Machine-learning estimates, not calculations

ThO2(110) (Fm-3m) deposited on Ba3MgNb2O9(11-20) (P-3m1) / ML-r²SCAN+rVV10 / work of separation W_sep 1.15 J m-2
As2Se3(010) (P21/c) deposited on SrBiO3(010) (P21/c) / ML-r²SCAN+rVV10 / work of separation W_sep 0.77 J m-2